Estimates from a network trained on simulations:

We ran ML-r²SCAN on trigonal Cs3LuO8V2 in P-3m1, #164 and found that its ε∞ is 3.28.
When triclinic AgF9Ni2Rb3 in P-1, #2 is calculated with ML-r2SCAN+U, the electron band mass is 4.0 m_0.
When the In0.5Al0.0625Ga0.4375As/In0.25Al0.75As0.25Sb0.75 heterojunction on InAs(001) is calculated with ML-HSE06 with spin–orbit coupling (remark: this method failed a lab check), the CBO (In0.25Al0.75As0.25Sb0.75 relative to In0.5Al0.0625Ga0.4375As) is 1.21 eV.
When a (21-31)-oriented rhombohedral Ti2W3 surface in R-3m, #166 is calculated with ML-GGA-PBEsol, the vacuum work function is 3.96 eV.